| crystal | space group | theory | average electron effective mass [m0] |
|---|---|---|---|
| trigonal PaBiCaO₆ | P3̄1c, No. 163 | ML-r²SCAN | 1.10 |
| orthorhombic GaMg₂PN₄ | Pmn2₁, No. 31 | ML-r²SCAN, without spin-orbit coupling, over all directions | 0.32 |
| monoclinic C₄H₁₀CoKN₂O₇ | P2/c, No. 13 | ML-r²SCAN+U | 21.3 |
| monoclinic B₁₂H₁₂Br₂MnN₄O₂ | C2/c, No. 15 | ML-r²SCAN+rVV10 | 9.2 |
| W3S4Se2 | P63/mmc | ML-r²SCAN+rVV10 | 0.47 |
| Cs2K3Ba3ThBi3F24 | P-4 | ML-r²SCAN | 6.0 |
| C5H6Sb3Br | P-1 | ML-r²SCAN+rVV10 | 0.82 |
| tetragonal RbNiC₂N₂Cl | I4/mmm, No. 139 | ML-r²SCAN | 6.3 |
| tetragonal Ta₂BaTl₂O₇ | I4/mmm, No. 139 | ML-r²SCAN | 0.47 |
| Zr2TiZn3Si2O13 | I41/a | ML-r²SCAN | 5.5 |
| Fr2PdBr6 | Fm-3m | ML-r²SCAN+rVV10 | 0.64 |
| tetragonal Sr₃HgBr₈ | I4/mmm, No. 139 | ML-r²SCAN+rVV10 | 0.45 |
| orthorhombic TaBa₂O₃N | Immm, No. 71 | ML-r²SCAN | 0.36 |
| Ca3GeO4F2 | Pnma | ML-r²SCAN | 0.53 |
| monoclinic TaScCa₆At₂N₆ | P2/m, No. 10 | ML-r²SCAN | 0.53 |
| triclinic AuMnBr₄ | P1̄, No. 2 | ML-r²SCAN+U+rVV10 | 1.20 |